# Surrogate-model predictions for known or invented materials

ML-r2SCAN meta-GGA run on Pd5CoP [P4/mmm], (112)-oriented surface finished: surface formation energy = 1.5 J/m2
ML-r2SCAN+rVV10 run on B1 KF(100) on top of monoclinic Sb2AsS2(20-1) (remark: this method failed a lab check) finished: work of interfacial separation = 0.3 J/m2
ML-r2SCAN+rVV10 run on TaO(AlO3) [Imma], (101)-oriented surface finished: IP = 6.9 eV
ML-r2SCAN+rVV10 run on RbAg2Br3 [Cmcm] finished: effective hole mass = 1.5 m0